Output of a DFT surrogate for materials that may not exist (not calculations).

[ML-r2SCAN+U] Ag3Fe2(PO4)3 [C2/c]: ΔE to next VB (same spin) = 0.000 eV
[ML-r2SCAN+rVV10] magnesium manganese telluride MgMn2Te3 [I4/mmm]: ΔE to next VB (same spin) = 0.007 eV
[ML-r2SCAN+U] CaCrP2O7 [P-1]: ΔE to next VB (same spin) = 0.054 eV
[ML-r2SCAN+U] calcium neptunium oxide Ca4Np4O11 [P1]: ΔE to next VB (same spin) = 0.011 eV
[ML-r²SCAN] calcium silver molybdenum oxide Ca2AgMo3O8 [R3m]: ΔE to next VB (same spin) = 0.030 eV
[ML-r2SCAN+U] YTi3VP2O12 [C2]: ΔE to next VB (same spin) = 0.031 eV
[ML-r2SCAN+U] Tl2NiGeCl6 [Fm-3m]: ΔE to next VB (same spin) = 0.507 eV
[ML-r2SCAN+U] cerium nickel manganese oxide Ce2NiMnO6 [C2/c]: ΔE to next VB (same spin) = 0.031 eV